crystal, symmetry, method, valence-band spin-splitting coefficient α [eV Å]
indium telluride In₂Te₅, "Cc, no. 9", ML-r2SCAN + SOC, 0.6462
strontium calcium niobium oxide Sr₃CaNb₂O₉, "P3̄m1, no. 164", ML-r2SCAN + SOC, 0.0000
calcium manganese hydride Ca₂MnH₆, "Fm3̄m, no. 225", ML-r2SCAN + SOC, 0.0000
calcium tantalum nitride Ca₂TaN₃, "C2/m, no. 12", ML-r2SCAN + SOC, 0.0000